Estimates, from a fitted model

# ML-estimated energy of formation [eV per atom]; ML-estimated total thermal conductivity [W m⁻¹ K⁻¹]; ML-estimated atomic volume [Å³ per atom]
Ba6MgCo3F20 is -3.6 1.8 14.70
intermetallic Na2Ho is 0.08 30 37.7
NaBiF4 (sodium bismuth fluoride) is -2.6 1.1 14.33
intermetallic Sr3Cu2 is -0.07 12 34.3
Li2SeO3 is -1.8 2.0 11.80
Gd0.9B0.1CoO2.968 is -2.6 4.5 10.48
intermetallic NdCd2 is -0.41 16 25.1
intermetallic RuAg is 0.38 44 15.22
intermetallic In3Sc5 is -0.53 3.3 23.4
GdTa6Ge6 (gadolinium tantalum germanide) is -0.46 9 17.51
Nd2CeO5 (neodymium cerium oxide) is -3.7 3.0 15.50
FeBrO is -1.3 6.9 18.41
GeSb6S10 is -0.30 1.0 24.2
BaLiN (barium lithium nitride) (No. 216) is -0.55 2.1 19.81
intermetallic Nb0.5Mo0.5In2 is -0.08 10 20.5
intermetallic Sn2Pt3 is -0.57 23 18.61
RhSeBr is -0.54 4.7 22.3
intermetallic Y2Cu is -0.19 7.3 25.3
In8Se15 (indium selenide) is -0.50 1.5 26.7
In2ScSb3 (indium scandium antimonide) is -0.42 14 28.3
CeP2 (cerium phosphide) is -1.2 3.0 21.4
CsH2 is -0.27 2.0 24.8
YIn2RhO6 (yttrium indium rhodium oxide) is -2.2 3.9 12.19
intermetallic Sr5Pb4 is -0.60 2.0 36.4